A fitted model's guesses for known or invented materials (not calculations).

ML-DFT-r2SCAN gives monoclinic ordered Sn0.5Si0.5AgSe1.5Te0.5 (space group Cm) a r2SCAN band gap without spin-orbit coupling of 0.85 eV.

ML-DFT-r2SCAN gives NH4AgMoS4 (space group I-4) a r2SCAN band gap without spin-orbit coupling of 1.46 eV.

ML-DFT-r2SCAN predicts that monoclinic NbF5 (space group C2/m) has a r2SCAN band gap without spin-orbit coupling of 5.56 eV.

ML-DFT-r2SCAN gives cubic Hf3GeO8 (space group P-43m) a r2SCAN band gap without spin-orbit coupling of 4.99 eV.

ML-DFT-r2SCAN predicts that monoclinic Ba3SrNbXe3F34 (space group Cm) has a r2SCAN band gap without spin-orbit coupling of 1.28 eV.

ML-DFT-r2SCAN predicts that monoclinic Ba3Pd2O6 (space group C2/c) has a r2SCAN band gap without spin-orbit coupling of 1.81 eV.

ML-DFT-r2SCAN gives triclinic Ba8Sc3Ta4AlO24 (space group P1) a r2SCAN band gap without spin-orbit coupling of 3.66 eV.

ML-DFT-r2SCAN predicts that monoclinic MgCuHgRhBr6F2 (space group P21) has a r2SCAN band gap without spin-orbit coupling of 0.83 eV.

ML-DFT-r2SCAN predicts that orthorhombic Ca2MgWN4 (space group Pmn21) has a r2SCAN band gap without spin-orbit coupling of 3.11 eV.

ML-DFT-r2SCAN predicts that VTaF6 (space group P-43m) has a r2SCAN band gap without spin-orbit coupling of 0.70 eV.

ML-DFT-r2SCAN predicts that NH4Br (space group P4/nmm) has a r2SCAN band gap without spin-orbit coupling of 4.96 eV.

ML-DFT-r2SCAN predicts that hexagonal Al2(SeO3)3 (space group P63/m) has a r2SCAN band gap without spin-orbit coupling of 5.23 eV.

ML-DFT-r2SCAN predicts that monoclinic AgGeS3 (space group Cc) has a r2SCAN band gap without spin-orbit coupling of 1.04 eV.

ML-DFT-r2SCAN gives orthorhombic Y2CuScTe5 (space group Pnma) a r2SCAN band gap without spin-orbit coupling of 0.49 eV.

ML-DFT-r2SCAN predicts that monoclinic CdC4N2H4Br2 (space group C2/m) has a r2SCAN band gap without spin-orbit coupling of 2.36 eV.

ML-DFT-r2SCAN gives Cs7Li2CdAgBr5Cl5 (space group C222) a r2SCAN band gap without spin-orbit coupling of 2.87 eV.

ML-DFT-r2SCAN predicts that orthorhombic Ca6Nb6PoO23 (space group P212121) has a r2SCAN band gap without spin-orbit coupling of 2.96 eV.

ML-DFT-r2SCAN gives monoclinic ordered AuBTe1.5S0.5 (space group C2) a r2SCAN band gap without spin-orbit coupling of 0.77 eV.

ML-DFT-r2SCAN predicts that Mg3HgSe4 (space group P-43m) has a r2SCAN band gap without spin-orbit coupling of 1.87 eV.

ML-DFT-r2SCAN predicts that ScCrBiO6 (space group P-1) has a r2SCAN band gap without spin-orbit coupling of 1.21 eV.

ML-DFT-r2SCAN gives tetragonal Sr8As5Br (space group I-4) a r2SCAN band gap without spin-orbit coupling of 1.70 eV.

ML-DFT-r2SCAN predicts that rhombohedral SrMg3P6SN12 (space group R3m) has a r2SCAN band gap without spin-orbit coupling of 4.68 eV.

ML-DFT-r2SCAN predicts that ScNbO4 (space group C2/m) has a r2SCAN band gap without spin-orbit coupling of 3.78 eV.

ML-DFT-r2SCAN gives cubic Ba3Al2O5I2 (space group I213) a r2SCAN band gap without spin-orbit coupling of 4.51 eV.